A fitted model's guesses:

IrNb5 (#12) / ML-r²SCAN / solar absorptance α_s (opaque): 31.2 %
SnPtCoMn (#146) / ML-r²SCAN / solar absorptance α_s (opaque): 47.7 %
Pt5Ac9Na6Se10 (#11) / ML-r2SCAN+rVV10 / solar absorptance α_s (opaque): 72.5 %
Pt6Rh2Mo (#136) / ML-r²SCAN / solar absorptance α_s (opaque): 23.7 %
In3ZnPd3 (#156) / ML-r²SCAN / solar absorptance α_s (opaque): 31.8 %
Pt16Ag2GaSc7 (#149) / ML-r²SCAN / solar absorptance α_s (opaque): 42.5 %
Sr2Pd4SnN3 (P-4m2) / ML-r2SCAN+rVV10 / solar absorptance α_s (opaque): 46.6 %
CoHf3N4 (#194) / ML-r²SCAN / solar absorptance α_s (opaque): 55.7 %
Fe8Ir2Pd (C2/m) / ML-r²SCAN / solar absorptance α_s (opaque): 36.5 %
Cu12Al2Sr9Te4 (#8) / ML-r²SCAN / solar absorptance α_s (opaque): 51.3 %
Ti6P2Se3O (#12) / ML-r²SCAN / solar absorptance α_s (opaque): 47.3 %
In4Rh2CaY (#111) / ML-r²SCAN / solar absorptance α_s (opaque): 41.7 %
Y8Sb3Se5 (#166) / ML-r²SCAN / solar absorptance α_s (opaque): 53.9 %
YPdScSe3 (I212121) / ML-r²SCAN / solar absorptance α_s (opaque): 66.2 %
Zn10Pd2Sc (#69) / ML-r²SCAN / solar absorptance α_s (opaque): 28.6 %
PtPdIr2 (#65) / ML-r²SCAN / solar absorptance α_s (opaque): 18.1 %
CaSbAl4 (#63) / ML-r²SCAN / solar absorptance α_s (opaque): 30.5 %
Os2AcGeC (#225) / ML-r²SCAN / solar absorptance α_s (opaque): 50.0 %
Sr5Mg4In2Ag3Ir6 (I4mm) / ML-r2SCAN+rVV10 / solar absorptance α_s (opaque): 43.5 %
Pd9AgGa2Ca3 (#29) / ML-r²SCAN / solar absorptance α_s (opaque): 39.6 %
PdRaN (#131) / ML-r²SCAN / solar absorptance α_s (opaque): 59.9 %
AgPt9Ge2 (#123) / ML-r²SCAN / solar absorptance α_s (opaque): 36.9 %
MgIn (#12) / ML-r2SCAN+rVV10 / solar absorptance α_s (opaque): 14.8 %
Sc2W8Rh (C2/m) / ML-r²SCAN / solar absorptance α_s (opaque): 37.6 %